Surrogate-model predictions

Formula, Method, Work of separation [J/m2]
Ca4Bi2O(001) [I4/mmm]/Ag2SiO3(001) [P212121], ML-estimated r2SCAN+rVV10, 1.76
R-3m NaYS2(10-11) on C2/c ZrMo2O8(11-1), ML-estimated r2SCAN+rVV10, 0.76